Estimated by a model fitted to DFT

crystal & theory & remark & ideal work of separation [J/m^2] \\
\hline
hafnium nitride (100) on a RbLuSe$_2$(11$\bar{2}$0) substrate & estimated r2SCAN+rVV10 & this method failed a lab check: work of separation & 0.78 \\
titanium trialuminide (001) on a diiron boride (001) substrate & estimated r2SCAN+rVV10 & - & 4.29 \\
potassium chloride (110) on a dicopper tin trisulfide (010) substrate & estimated r2SCAN+rVV10 & - & 0.41 \\
tantalum hemicarbide (0001) on a zirconium monotelluride (10$\bar{1}$0) substrate & estimated r2SCAN+rVV10 & - & 2.24 \\
tellurium trioxide (10$\bar{1}$1) on an AlGaN$_2$(010) [wurtzite (10-10)] substrate & estimated r2SCAN+rVV10 & - & 1.91 \\
R-3 NaBiO3(0001) on R-3c RhF3(01-12) & estimated r2SCAN+rVV10 & - & 0.54 \\
dimolybdenum boride (001) on a hafnium diboride (11$\bar{2}$0) substrate & estimated r2SCAN+rVV10 & - & 4.98 \\
ScNi$_2$(100) on a Nb$_3$Si$_2$(100) substrate & estimated r2SCAN+rVV10 & - & 4.52 \\
hafnium disulfide (0001) on a tungsten diselenide (0001) substrate & estimated r2SCAN+rVV10 & - & 0.28 \\
NbIr(100) on a palladium(110) substrate & estimated r2SCAN+rVV10 & - & 6.31 \\
Fm-3m MgS(100) on C2/c BiVO4(11-1) & estimated r2SCAN+rVV10 & - & 0.51 \\
Ca$_4$P$_2$O(001) on a lithium hydride (100) substrate & estimated r2SCAN+rVV10 & - & 0.44 \\
niobium carbide (100) on a ZnO$_2$H$_2$(001) substrate & estimated r2SCAN+rVV10 & this method failed a lab check: work of separation & 0.97 \\
trinickel boride (010) on a palladium monosilicide (111) substrate & estimated r2SCAN+rVV10 & - & 4.67 \\
Nb$_3$Se$_4$(11$\bar{2}$0) on a ditungsten carbide (101) substrate & estimated r2SCAN+rVV10 & - & 2.5 \\
palladium(111)–Ti-terminated titanium silicon carbide (0001) (312 MAX structure) interface & estimated r2SCAN+rVV10 & this method has passed no lab check, and failed one on pairs that react & 5.64 \\
TiIr$_3$(100) on a Co$_2$FeAl(110) substrate & estimated r2SCAN+rVV10 & - & 5.13 \\
molybdenum phosphide (0001) on a zinc telluride (110) substrate & estimated r2SCAN+rVV10 & this method failed a lab check: work of separation & 2.44 \\
ThRh$_3$(100) on a BaMoO$_3$(111) substrate & estimated r2SCAN+rVV10 & - & 4.07 \\
P4/nmm PaAs2(001) on Pm-3m YAg(110) & estimated r2SCAN+rVV10 & - & 1.81 \\
MgAg(111) on a NbPd$_3$(112) substrate & estimated r2SCAN+rVV10 & - & 2.68 \\
niobium diantimonide (001) on a lithium phosphide (10$\bar{1}$0) substrate & estimated r2SCAN+rVV10 & this method failed a lab check: work of separation & 1.09 \\
Al$_3$Sc(111)–hafnium germanate (001) (scheelite structure) interface & estimated r2SCAN+rVV10 & this method failed a lab check: a work of adhesion's change between two substrates & 1.49 \\
CuAu(001) on a dicobalt silicide (001) substrate & estimated r2SCAN+rVV10 & - & 3.44 \\
Pmmn Ag3Sn(100) on P4/mmm FeNi(100) & estimated r2SCAN+rVV10 & - & 2.86 \\
P-31c Ti3O(0001) on Pm-3m ZrRu(110) & estimated r2SCAN+rVV10 & - & 4.33 \\
niobium diboride (10$\bar{1}$1) on a germanium difluoride (011) substrate & estimated r2SCAN+rVV10 & this method failed a lab check: work of separation & 0.8 \\
titanium aluminide (101) on a FeNi$_3$(100) substrate & estimated r2SCAN+rVV10 & - & 5.27 \\
gold(100) on an indium(101) substrate & estimated r2SCAN+rVV10 & - & 2.04 \\
ScNi$_2$(110) on a magnesium niobate (010) substrate & estimated r2SCAN+rVV10 & this method failed a lab check: work of separation & 2.1 \\
P63/mmc Hf2S(10-10) on Fm-3m NdTe(100) & estimated r2SCAN+rVV10 & - & 1.04 \\
Nb$_2$B$_3$(010) on a TiRe(110) substrate & estimated r2SCAN+rVV10 & - & 4.63 \\